These calculated values have been blurred a little, so none is exact

- TiO2 (P42/mnm), Mn migration by the interstitial mechanism, rutile, charge +3, unpaired electrons: 4: approximate HSE migration barrier along [0 0 1] 0.53 eV
- HfSiO4 (I41/amd), vanadium migration by the interstitial mechanism, zircon-type, charge +2, unpaired electrons: 3: approximate r²SCAN migration barrier along [0 0 1] 1.34 eV